Values estimated by a neural network for possibly hypothetical materials (not calculations).

ML-r2SCAN run on amorphous SiO2/HfO2 with an oxide layer of 50% Pa and 50% Dy (remark: a learned potential made the glass; this method failed a lab check; the HfO2 is largely crystalline) finished: ΔV_th = -0.18 V
ML-r2SCAN run on amorphous SiO2/HfO2 with an oxide layer of 75% Pa and 25% Ag (remark: a learned potential made the glass; this method failed a lab check; the HfO2 is largely crystalline) finished: ΔV_th = -0.41 V
ML-r2SCAN run on amorphous SiO2/HfO2 with a mixed-oxide dipole layer (75% Si, 25% Na) (remark: a learned potential made the glass; this method failed a lab check; the HfO2 is largely crystalline) finished: ΔV_th = -0.62 V
ML-r2SCAN run on amorphous SiO2/HfO2 with a mixed-oxide dipole layer (75% Ti, 25% Sn) (remark: a learned potential made the glass; this method failed a lab check; the HfO2 is largely crystalline) finished: ΔV_th = -0.13 V
ML-r2SCAN run on amorphous SiO2/HfO2 with an oxide layer of 75% Dy and 25% Sm (remark: a learned potential made the glass; this method failed a lab check; the HfO2 is largely crystalline) finished: ΔV_th = -0.41 V
ML-r2SCAN run on amorphous SiO2/HfO2 with an oxide layer of 50% Cs and 50% La (remark: a learned potential made the glass; this method failed a lab check; the HfO2 is largely crystalline) finished: ΔV_th = -1.35 V
ML-r2SCAN run on amorphous SiO2/HfO2 with a mixed-oxide dipole layer (75% Ti, 25% Al) (remark: a learned potential made the glass; this method failed a lab check; the HfO2 is largely crystalline) finished: ΔV_th = 0.01 V
ML-r2SCAN run on amorphous SiO2/HfO2 with a mixed-oxide dipole layer (75% Ga, 25% Na) (remark: a learned potential made the glass; this method failed a lab check; the HfO2 is largely crystalline) finished: ΔV_th = -0.48 V